Ir4Zn3Ga (I4/mmm) | ML-r2SCAN | maximum plasma energy ħω_p: 7.52 eV
La₂MnCo₁₀Ni₃As₈ (P4̄m2) | ML-r2SCAN | maximum plasma energy ħω_p: 2.50 eV
CaGdPt (Pnma) | ML-r2SCAN | maximum plasma energy ħω_p: 2.65 eV
TaCuAs (P-62m) | ML-r2SCAN | maximum plasma energy ħω_p: 3.37 eV
SrPt₂Sb₄ (P4₂/mnm) | ML-r2SCAN+rVV10 | maximum plasma energy ħω_p: 3.72 eV
AuPdAs₃ (P1̄) | ML-r2SCAN | maximum plasma energy ħω_p: 4.74 eV
SnRuB₄ (Pbam) | ML-r2SCAN | maximum plasma energy ħω_p: 3.91 eV
Ga₄Rh₂Zn₃ (C2/m) | ML-r2SCAN | maximum plasma energy ħω_p: 5.67 eV
Sc8CP3La4 (R-3m) | ML-r2SCAN | maximum plasma energy ħω_p: 1.95 eV
Hf₄AlFe₃C₆ (I4cm) | ML-r2SCAN | maximum plasma energy ħω_p: 2.50 eV
VMo2Fe5 (I4/mmm) | ML-r2SCAN | maximum plasma energy ħω_p: 4.43 eV
YAg₂SnS₄ (I4̄m2) | ML-r2SCAN | maximum plasma energy ħω_p: 3.83 eV
Ba₃LaY₂Ni₃Ge₃ (R3m) | ML-r2SCAN+rVV10 | maximum plasma energy ħω_p: 2.38 eV
SrPtY (P6̄m2) | ML-r2SCAN+rVV10 | maximum plasma energy ħω_p: 3.61 eV
La₃Co₂Si₂N₃ (C2/m) | ML-r2SCAN | maximum plasma energy ħω_p: 2.55 eV
Ca₂Ta₃Pt₃ (Pmmm) | ML-r2SCAN | maximum plasma energy ħω_p: 4.01 eV